Source of all values: a machine-learned model estimating the named method's output, not calculations or measurements. Some random noise has been added.

For the best-site segregation energy (interface minus semiconductor interior) for an interstitial fluorine atom at the boundary between Ge(111) and a film of Zr₂Si (remark: an idealized interface), the estimated r²SCAN value is -2.95 eV.
The estimated r²SCAN functional places the interface segregation energy (lowest-energy interface site minus semiconductor bulk site) for sulfur on the Si sublattice located at the Si(111)/YTe boundary (remark: an idealized interface) at -2.62 eV.
The table lists the estimated r²SCAN interfacial segregation energy (energy at the preferred interface site, taking the semiconductor interior as zero) for the ruthenium interstitial at the interface that SiGe(001) forms with NiGa (remark: an idealized interface) as about -2.5 eV.
The short answer is that the estimated r²SCAN dopant segregation energy for sulfur on a host lattice site at the SiGe(110) face beneath a layer of TaSi₂ (CrSi2 type) (remark: an idealized interface) is about -2.6 eV.
With exchange and correlation described by estimated r²SCAN, the interface segregation energy (lowest-energy interface site minus semiconductor bulk site) for magnesium at a site normally held by Si at the interface between Ti₃Sb (relaxed from COD 1531827) and Si(001) (remark: an idealized interface) is -3.05 eV.
Note on the silver interstitial in the interfacial region of ZrSi/Si(110) (remark: an idealized interface): interface segregation energy (lowest-energy interface site minus semiconductor bulk site) with estimated r²SCAN is about -1.58 eV.
At the estimated r²SCAN level, the minimum segregation energy (interface minus semiconductor interior, at the most favourable site) for the NbGe₂/Si(111) heterointerface hosting a single tantalum interstitial (remark: an idealized interface) is -1.39 eV.
Within estimated r²SCAN, the segregation energy (best interface site versus semiconductor bulk, negative values favour pile-up) for an interstitial carbon atom located at the SiGe(110)/Pt₃Si boundary (remark: an idealized interface) comes to -1.56 eV.
Within the estimated r²SCAN approximation, the segregation energy (best interface site versus semiconductor bulk, negative values favour pile-up) for an extra tungsten atom between lattice sites at the interface of LaZn on Si(001) (remark: an idealized interface) takes the value -2.0 eV.
The entry for the N_i defect at the V₃Rh/SiGe(001) interface (remark: an idealized interface) records the estimated r²SCAN interface segregation energy as about -1.84 eV.
Within the estimated r²SCAN approximation, the interfacial dopant segregation energy for the Mn₅Ge₃/SiGe(110) heterointerface hosting the Te_Si substitutional defect (remark: an idealized interface) takes the value about -2.00 eV.
